{"compound": "LaZnGeI", "space_group": "R3̄m, #166", "method": "ML-r2SCAN+rVV10", "cohesive energy per atom [eV atom⁻¹]": 3.82}
{"compound": "Ta₅Nb₄ZnIn₅Pd₄", "space_group": "P4/mmm, #123", "method": "ML-r2SCAN meta-GGA", "cohesive energy per atom [eV atom⁻¹]": 5.26}
{"compound": "Ge2MoO5", "space_group": "P-1", "method": "ML-r2SCAN meta-GGA", "cohesive energy per atom [eV atom⁻¹]": 5.13}
{"compound": "Ca₂AgSn₂", "space_group": "C2/m, #12", "method": "ML-r2SCAN meta-GGA", "cohesive energy per atom [eV atom⁻¹]": 3.32}
{"compound": "Ca₂PdGa₃", "space_group": "Fmmm, #69", "method": "ML-r2SCAN meta-GGA", "cohesive energy per atom [eV atom⁻¹]": 3.43}
{"compound": "SrNiC", "space_group": "P1̄, #2", "method": "ML-r2SCAN meta-GGA", "cohesive energy per atom [eV atom⁻¹]": 4.83}
{"compound": "ScSiO₃", "space_group": "P3̄1m, #162", "method": "ML-r2SCAN meta-GGA", "cohesive energy per atom [eV atom⁻¹]": 6.65}
{"compound": "BaPd", "space_group": "Pm3̄m, #221", "method": "ML-r2SCAN meta-GGA", "cohesive energy per atom [eV atom⁻¹]": 3.63}